Machine-learning estimates, not calculations

When Zr occupying one Hf site as a nearest neighbour of B at a site normally held by Hf in monoclinic HfO2 is calculated with ML-estimated HSE06, the binding energy (attraction positive) for B_Hf(0) + Zr_Hf(0) → B_Hf–Zr_Hf(0) is 0.05 eV.